Crystal & Space group & Theory & Interband ε$_{2}$ averaged over 800–2500 nm \\
\hline
rhombohedral La$_{2}$Hf$_{5}$VTe$_{3}$ & R$\bar{3}$m & ML-r²SCAN+rVV10 & 27.6 \\
hexagonal CaMgZn & P$\bar{6}$2m & ML-DFT (r2SCAN) & 33.8 \\